Machine-learning estimates, not calculations

{"compound": "monoclinic HfO2", "space_group": "P21/c", "system": "Li on the Hf sublattice adjacent to a single N interstitial", "method": "ML-predicted HSE06", "binding energy (attraction positive) for Li_Hf(-3) + N_i(-3) → Li_Hf–N_i(-6) [eV]": -1.32}
{"compound": "monoclinic ZrO2", "system": "nearest-neighbor pair of Si in place of one Zr atom and substitutional Al on the Zr sublattice", "method": "ML-HSE06", "binding energy with the Fermi level at the host's own trapped hole's level [eV]": 0.7}